Q: What does ML-r2SCAN meta-GGA give for CHf₃Hg₃ (Fd-3m, cubic)?
A: The localized surface plasmon resonance quality factor −ε_1/ε_2 at 633 nm is 0.03.

Q: What does ML-r2SCAN meta-GGA give for LaSr₆Zr₂ (P4/nmm, tetragonal)?
A: The localized surface plasmon resonance quality factor −ε_1/ε_2 at 633 nm is 0.54.

Q: What does ML-r2SCAN meta-GGA give for Al₄CoNiY₂ (Amm2, orthorhombic)?
A: The localized surface plasmon resonance quality factor −ε_1/ε_2 at 633 nm is 0.05.

Q: What does ML-r2SCAN meta-GGA give for GaS₄Sc₈ (I4/m, tetragonal)?
A: The localized surface plasmon resonance quality factor −ε_1/ε_2 at 633 nm is 0.05.

Q: What does ML-r2SCAN meta-GGA give for Au₂CaGe₂Mg (P-3m1, trigonal)?
A: The localized surface plasmon resonance quality factor −ε_1/ε_2 at 633 nm is 0.12.

Q: What does ML-r2SCAN meta-GGA give for HfNbSi₂ (Amm2, orthorhombic)?
A: The localized surface plasmon resonance quality factor −ε_1/ε_2 at 633 nm is 0.01.

Task: estimate the ML-r2SCAN meta-GGA result for La5AgTa6 (Immm).
Answer: localized surface plasmon resonance quality factor −ε_1/ε_2 at 633 nm 0.29

Q: What does ML-r2SCAN meta-GGA give for AlTh₂ (I4/mcm, tetragonal)?
A: The localized surface plasmon resonance quality factor −ε_1/ε_2 at 633 nm is 0.61.

Task: estimate the ML-r2SCAN meta-GGA result for Ga₅Ge₅Zn₂ (C2/m, monoclinic).
Answer: localized surface plasmon resonance quality factor −ε_1/ε_2 at 633 nm 0.25

Task: estimate the ML-r2SCAN meta-GGA result for GeNiSn (F-43m, cubic).
Answer: localized surface plasmon resonance quality factor −ε_1/ε_2 at 633 nm 0.12

Q: What does ML-r2SCAN meta-GGA give for Cu₅In (C2/m, monoclinic)?
A: The localized surface plasmon resonance quality factor −ε_1/ε_2 at 633 nm is 2.98.

Q: What does ML-r2SCAN meta-GGA give for Au₂Pd₁₂Pt₁₃Sb₃Y₅ (I4/mmm, tetragonal)?
A: The localized surface plasmon resonance quality factor −ε_1/ε_2 at 633 nm is 0.12.

Q: What does ML-r2SCAN meta-GGA give for CrRe₇ (I4/mmm, tetragonal)?
A: The localized surface plasmon resonance quality factor −ε_1/ε_2 at 633 nm is 0.05.

Q: What does ML-r2SCAN meta-GGA give for Au₂Mg₉Sr₃ (Immm, orthorhombic)?
A: The localized surface plasmon resonance quality factor −ε_1/ε_2 at 633 nm is 1.43.

Task: estimate the ML-r2SCAN meta-GGA result for Ag₅Au₂Mg (Pbam, orthorhombic).
Answer: localized surface plasmon resonance quality factor −ε_1/ε_2 at 633 nm 4.62

Q: What does ML-r2SCAN meta-GGA give for CoRhZr₂ (P4/mmm, tetragonal)?
A: The localized surface plasmon resonance quality factor −ε_1/ε_2 at 633 nm is 0.05.

Q: What does ML-r2SCAN meta-GGA give for CoGa₂In₆N₄ (P4/mmm, tetragonal)?
A: The localized surface plasmon resonance quality factor −ε_1/ε_2 at 633 nm is 0.02.

Task: estimate the ML-r2SCAN meta-GGA result for CuFe3Se6 (R3).
Answer: localized surface plasmon resonance quality factor −ε_1/ε_2 at 633 nm 0.04

Q: What does ML-r2SCAN meta-GGA give for PdPtZn₂ (P4/mmm, tetragonal)?
A: The localized surface plasmon resonance quality factor −ε_1/ε_2 at 633 nm is 0.47.

Task: estimate the ML-r2SCAN meta-GGA result for Ga₅Mn₃Sr₂ (P-4m2, tetragonal).
Answer: localized surface plasmon resonance quality factor −ε_1/ε_2 at 633 nm 0.14

Task: estimate the ML-r2SCAN meta-GGA result for AsMg₆Pd₄Pt (P2/c, monoclinic).
Answer: localized surface plasmon resonance quality factor −ε_1/ε_2 at 633 nm 0.69

Q: What does ML-r2SCAN meta-GGA give for Ca12GaAg2Mo2Ir (C2/c)?
A: The localized surface plasmon resonance quality factor −ε_1/ε_2 at 633 nm is 0.50.

Task: estimate the ML-r2SCAN meta-GGA result for Al₂Ba₈Pd₉Zn₁₆ (P4/mmm, tetragonal).
Answer: localized surface plasmon resonance quality factor −ε_1/ε_2 at 633 nm 0.42

Q: What does ML-r2SCAN meta-GGA give for AlCo₂Pt (I-4m2, tetragonal)?
A: The localized surface plasmon resonance quality factor −ε_1/ε_2 at 633 nm is 0.22.